Estimates for ideal, clean interfaces

{"compound": "Nb (110) in contact with N-ended MoN (112̄0)", "method": "surrogate r²SCAN+rVV10", "remark": "this method has passed no lab check, and failed one on pairs that react", "interfacial work of separation [J m-2]": 4}
{"compound": "Au (111) on top of Pt₂Si (101)", "method": "surrogate r²SCAN+rVV10", "interfacial work of separation [J m-2]": 2.3}